# Machine-learning estimates for known or invented materials

Calculations on the Ga$_3$O$_4$ (110) surface (Pbam, orthorhombic) (from the bulk band edges) with ML-HSE yield an ionization energy of 6.68 eV.
With ML-HSE, we obtain for the Sr$_2$Fe$_3$O$_3$S$_2$ (100) surface (Pbam, orthorhombic) (from the bulk band edges) an ionization energy of 4.50 eV.
Calculations on the C$_8$H$_8$F$_6$N$_2$O$_4$S$_2$ (010) surface (Cc, monoclinic) (from the bulk band edges) with ML-r2SCAN+rVV10 yield an ionization energy of 6.89 eV.
With ML-HSE, we obtain for the Mg$_2$CaB$_6$O$_{12}$ (0001) surface (R$\bar{3}$c, rhombohedral) (from the bulk band edges) an ionization energy of 6.92 eV.
With ML-HSE, we obtain for the RaMnF$_4$ (111) surface (Cmc2$_1$, orthorhombic) (from the bulk band edges) an ionization energy of 5.70 eV.
Calculations on the thorium silicate (101) surface (I4$_1$/amd, tetragonal) (from the bulk band edges) with ML-HSE yield an ionization energy of 5.94 eV.
With ML-r²SCAN, we obtain for the Cd$_2$GeB$_2$O$_7$ (201) surface (P$\bar{4}$2$_1$m, tetragonal) (from the bulk band edges) an ionization energy of 7.14 eV.
Calculations on the (131) surface of ZnP2O6 (Pbcn) (from the bulk band edges) with ML-r²SCAN yield an ionization energy of 9.17 eV.
With ML-r²SCAN, we obtain for the (100) face of FeAgGeO4 (I-4, tetragonal) (from the bulk band edges) an ionization energy of 7.50 eV.
With ML-HSE, we obtain for the LaC$_2$BrO$_6$ (130) surface (C2/c, monoclinic) (from the bulk band edges) an ionization energy of 8.05 eV.
Calculations on the Cs$_2$Zn$_3$SnP$_4$ (510) surface (C222, orthorhombic) (from the bulk band edges) with ML-r2SCAN+rVV10 yield an ionization energy of 3.72 eV.
Calculations on the BiTlO$_3$ (11$\bar{2}$3) surface (R3m, rhombohedral) (from the bulk band edges) with ML-HSE yield an ionization energy of 6.26 eV.